# Approximate values from a learned model for materials that may not exist (not simulated directly)

When Cu2ZnGeTe4(001) (I-4)/TmMg(110) (Pm-3m), coincidence cell 3 is calculated with ML-r²SCAN+rVV10 (remark: this method failed a lab check), the W_sep is 2.25 J/m^2. We ran ML-r²SCAN+rVV10 on P-3m1 SrMg2Sb2(0001) on Cmc21 Bi2SiO5(100) (remark: this method failed a lab check) and found that its W_sep is 1.41 J/m^2.